According to ML-r2SCAN, Pt4NiBi4 (space group P-3m1, trigonal) has a largest local moment of 0.6 μ_B.
At the ML-r²SCAN+U+rVV10 level, CoCl3 (space group C2/m, monoclinic) shows a predicted direct-gap volume deformation potential a_V of 0.9 eV.
According to ML-r²SCAN+D4, Cs3K27CuAg15Br20 (space group P4mm) has a largest local moment of 0.17 μ_B.
At the ML-r²SCAN with HSE06 band edges level, RhSb on a diamond(110) substrate (remark: this method failed a lab check) shows a p-SBH of 1.1 eV.
According to ML-r2SCAN, Pd3IrB7 (space group P2/c, monoclinic) has a ρλ along the worst axis of 32 ×10⁻¹⁶ Ω m².
According to ML-r2SCAN, Lu6Al2Ru2O9 (space group C2/m, monoclinic) has a zero-point vibrational energy (ZPVE) of 57 meV/atom.
At the ML-r2SCAN level, Ba2CaPt9 (space group R-3m) shows a R(650 nm) of 61 %.
At the ML-r2SCAN level, Na6SeO6 (space group R-3, rhombohedral) shows a hole mass parallel to the c-axis of 15 m₀.
At the ML-r2SCAN level, Mg5Ag4Au (space group P4/mmm, tetragonal) shows a transverse sound velocity of 2.1 km s⁻¹.
At the ML-r2SCAN level, NbNiPtAl (space group P4mm, tetragonal) shows an absorptance averaged over the solar spectrum in the opaque limit of 40 %.
According to ML-r²SCAN+rVV10, TlLiCa2Cl6 (space group R3, rhombohedral) has an electron effective mass in the ab plane of 1.4 m₀.
At the ML-r2SCAN level, Sr2ScAu4Zr3 (space group P-4m2) shows a smallest principal Drude plasma energy ħω_p of 1.7 eV.